Surrogate-model predictions

| Compound | Symmetry | System | Method | Diffusion barrier [eV] |
|---|---|---|---|---|
| SiC | P63mc | K migration by the vacancy mechanism, 4H, on Si's site, paired with a vacancy of Si, charge -1 | surrogate r2SCAN | 3.96 |